Surrogate-model predictions

Mo3Al2C(100) deposited on dimolybdenum nitride (001) | surrogate r2SCAN+rVV10 | work per unit area to separate the interface into two free surfaces 4.3 J m⁻²
cadmium cyanamide (11-20) deposited on cesium lead chloride (110) | surrogate r2SCAN+rVV10 | work per unit area to separate the interface into two free surfaces 0.4 J m⁻²
platinum silicide (100) deposited on trinickel silicide (100) | surrogate r2SCAN+rVV10 | work per unit area to separate the interface into two free surfaces 4.3 J m⁻²
lanthanum(111)–niobium nitride (110) interface | surrogate r2SCAN+rVV10 (remark: this method has passed no lab check, and failed one on pairs that react) | reversible work per unit area to separate the interface into two free surfaces 3.3 J m⁻²
Fddd TiGe2(111) on P4/mbm Ta3B2(100) | surrogate r2SCAN+rVV10 | work per unit area to separate the interface into two free surfaces 3.8 J m⁻²
scandium digermanide (010) deposited on magnesium metagermanate (110) | surrogate r2SCAN+rVV10 (remark: this method failed a lab check: work of separation) | work per unit area to separate the interface into two free surfaces 1.3 J m⁻²
I4/mmm MoSi2(110) on P42/nmc HfO2(101) | surrogate r2SCAN+rVV10 (remark: this method failed a lab check: work of separation) | work per unit area to separate the interface into two free surfaces 1.3 J m⁻²
ruthenium ditelluride (111) deposited on MgAl2C2(0001) | surrogate r2SCAN+rVV10 | work per unit area to separate the interface into two free surfaces 1 J m⁻²